Estimates from a network trained on simulations for materials that may not exist (not simulated directly):

Y3Ni6Ga2 (No. 229) was studied in ML-r2SCAN, where its bulk resistivity at room temperature equals 101 μΩ-cm.